Properties predicted by machine learning for known or invented materials (not first-principles results).

When glassy 61.6SiO2–25.8La2O3–12.6TiO2 (mol%) is calculated with ML-hybrid DFT (HSE06) (remark: a learned potential made the glass), the estimated gap with tail states is 5.00 eV.

We ran ML-r²SCAN+D3 on glassy Sb12Si12Se59S17 (remark: a learned potential made the glass) and found that its estimated gap without tail states is 1.62 eV.